Estimates for ideal, clean interfaces

estimated r2SCAN+rVV10 predicts that cubic Rh(100)/orthorhombic LaGaO3(100) (remark: this method failed a lab check: work of separation) has a work of interfacial separation of 1.84 J/m².
estimated r2SCAN+rVV10 predicts that P63/mmc Tc(10-11) on C2/m MgV2O6(001) (remark: this method failed a lab check: work of separation) has a work of interfacial separation of 1.84 J/m².
estimated r2SCAN+rVV10 gives tetragonal Hf2Si(001)/cubic YNiBi(100) (remark: this method failed a lab check: work of separation) a work of interfacial separation of 2.87 J/m².
estimated r2SCAN+rVV10 predicts that cubic Ti2C(100)/tetragonal CuAl2(211) has a work of interfacial separation of 2.95 J/m².
estimated r2SCAN+rVV10 predicts that hexagonal LiPd(0001)/orthorhombic V2C(110) has a work of interfacial separation of 3.97 J/m².
estimated r2SCAN+rVV10 predicts that hexagonal Lu(0001)/hexagonal YSi2(11-20) has a work of interfacial separation of 2.47 J/m².
estimated r2SCAN+rVV10 gives Fddd TiSi2(111) on R-3m CuInO2(11-20) (remark: this method failed a lab check: work of separation) a work of interfacial separation of 1.85 J/m².
estimated r2SCAN+rVV10 predicts that I41md NbP(101) on Pnma ZrPtGe(001) has a work of interfacial separation of 3.3 J/m².
estimated r2SCAN+rVV10 predicts that cubic NiMnSb(111)/monoclinic InTaO4(010) (remark: this method failed a lab check: work of separation) has a work of interfacial separation of 2.02 J/m².
estimated r2SCAN+rVV10 predicts that cubic PrCd(110)/monoclinic NdPO4(010) (remark: this method failed a lab check: work of separation) has a work of interfacial separation of 1.09 J/m².
estimated r2SCAN+rVV10 gives rhombohedral SbI3(0001)/monoclinic LuNbO4(22-1) a work of interfacial separation of 0.35 J/m².
estimated r2SCAN+rVV10 gives tetragonal Ta2Si(101)/cubic CoAl(100) a work of interfacial separation of 5.46 J/m².
estimated r2SCAN+rVV10 predicts that cubic Ir(110)/tetragonal LuPO4(110) (remark: this method failed a lab check: work of separation) has a work of interfacial separation of 1.07 J/m².
estimated r2SCAN+rVV10 gives trigonal Ta2C(0001)/hexagonal PbI2(0001) (remark: this method failed a lab check: work of separation) a work of interfacial separation of 0.74 J/m².
estimated r2SCAN+rVV10 predicts that Im-3m Li(110) on Fm-3m Mg2Si(111) (remark: this method failed a lab check: work of separation) has a work of interfacial separation of 1.05 J/m².
estimated r2SCAN+rVV10 predicts that Al3Sc(111) in contact with ZrO2-ended cubic perovskite-structured BaZrO3(001) (remark: this method failed a lab check: a work of adhesion's change between two substrates) has a work of separation (WoS) of 1.13 J/m².
estimated r2SCAN+rVV10 predicts that tetragonal Hf2Si(211)/hexagonal NbN(10-12) has a work of interfacial separation of 4.15 J/m².
estimated r2SCAN+rVV10 predicts that monoclinic TaSb2(001)/monoclinic LaNbO4(22-1) (remark: this method failed a lab check: work of separation) has a work of interfacial separation of 1.75 J/m².
estimated r2SCAN+rVV10 gives Rh(111) in contact with shcherbinaite-structured V2O5(001) (remark: this method failed a lab check: a work of adhesion's change between two substrates) a work of separation (WoS) of 1 J/m².
estimated r2SCAN+rVV10 predicts that hexagonal Ti5Si3(0001)/cubic Mo(111) has a work of interfacial separation of 5.07 J/m².
estimated r2SCAN+rVV10 predicts that cubic AcH2(110)/hexagonal WSe2(0001) (remark: this method failed a lab check: work of separation) has a work of interfacial separation of 0.92 J/m².
estimated r2SCAN+rVV10 predicts that cubic ThRh3(110)/hexagonal WN(0001) has a work of interfacial separation of 5.65 J/m².
estimated r2SCAN+rVV10 gives tetragonal Ti4O5(101)/hexagonal Ti(0001) a work of interfacial separation of 4 J/m².
estimated r2SCAN+rVV10 predicts that hexagonal Zr2InN(0001)/cubic HgF2(111) (remark: this method failed a lab check: work of separation) has a work of interfacial separation of 6.38 J/m².
estimated r2SCAN+rVV10 gives rhombohedral CdCN2(01-12)/cubic BeS(100) a work of interfacial separation of 1.13 J/m².
estimated r2SCAN+rVV10 gives cubic PbTe(100)/tetragonal Ca4Bi2O(001) a work of interfacial separation of 0.86 J/m².
estimated r2SCAN+rVV10 gives orthorhombic BaAg2(121)/hexagonal Ti3SiC2(0001) a work of interfacial separation of 2.2 J/m².
estimated r2SCAN+rVV10 gives cubic K2Se(111)/tetragonal ThOS(001) a work of interfacial separation of 0.23 J/m².
estimated r2SCAN+rVV10 gives Pn-3m SiC2N4(111) on Pnnm InS(010) a work of interfacial separation of 0.92 J/m².
estimated r2SCAN+rVV10 predicts that Cmc21 Si2N2O(110) on I4/mmm Ba2ZrS4(001) has a work of interfacial separation of 2.02 J/m².
estimated r2SCAN+rVV10 gives cubic ErSb(100)/cubic BaZrO3(110) (remark: this method failed a lab check: work of separation) a work of interfacial separation of 1.12 J/m².
estimated r2SCAN+rVV10 predicts that P63/mmc C(0001) on P63/mmc Be(10-10) has a work of interfacial separation of 0.36 J/m².